* double perovskite Cs₂NaErCl₆, Mg_Er center: ML-HSE06 (remark: further charges may be stable; 4f levels left out) (0/+) donor level above the valence band 0.90 eV
* MgAu₃ (P6₃/mmc): ML-r2SCAN, quasi-harmonic to first order average linear CTE at 300 K (r2SCAN) 18.0 ppm/°C
* FeAgGe (F-43m): ML-r²SCAN (remark: without LO-TO splitting) top zone-centre optical mode 233 cm-1
* MgCdSn2P4 (Pc): ML-HSEsol ΔHf -0.26 eV/atom
* Ca3La2ScGa4Ru8 (Fmmm): ML-r²SCAN ΔHf -0.33 eV/atom
* amorphous As36Ga8Si8S48: ML-HSE06 (remark: a learned potential made the glass) estimated Eg (without band tails) 2.33 eV
* Mg₁₇MnSi₁₈As₃₂P₄ (P2): ML-r²SCAN K0 68 GPa
* lanthanum silicon tantalum oxynitride glass (La₀.₅₇Si₀.₃₇Ta₀.₀₆O₁.₀₄₂N₀.₄₆₈): an ML model of a learned potential ρ 5.42 g/cc
* amorphous Hf58Si32La10 oxide: ML-r2SCAN with HSE06's shift (remark: a learned potential made the glass; this method failed a lab check) estimated optical band gap (Tauc) 5.84 eV
* zinc metatitanate (ZnTiO₃) (Cmcm), (010) face, from the bulk band edges: ML-r2SCAN+U ionization energy 7.05 eV
* P4/mmm CuAu(110)/C2/m Ga₄GeO₈(201̄) contact: ML-r2SCAN+rVV10 with HSE06 band edges (remark: this method failed a lab check) n-type barrier height -0.11 eV
* Nb₀.₇Bi₀.₁₈Hf₀.₁₂O₂.₂₆ glass: ML-r2SCAN+rVV10 (remark: a learned potential made the glass) modulus of elasticity 71 GPa